Predictions of a model fitted to DFT for real and hypothetical materials

We ran ML-hybrid DFT (HSE06) on Ca2AgAsSe4 (space group R32) and found that its predicted Eg^SOC is 1.59 eV. We ran ML-DFT (r2SCAN) on Ca10Zn5Ga5Ir4 (space group P4/mbm) and found that its interband imaginary permittivity ε″ at 1.5 eV is 22.7. We ran ML-r²SCAN+rVV10 on amorphous AlTaOx (Al:Ta = 97:3) (remark: a learned potential made the glass) and found that its average distance between bonded atoms is 1.815 Å. We ran ML-r²SCAN+U on orthorhombic Sr2TiF6 (space group Cmcm) (300 K) and found that its frequency at 50% cumulative lattice thermal conductivity is 55.8 cm^-1.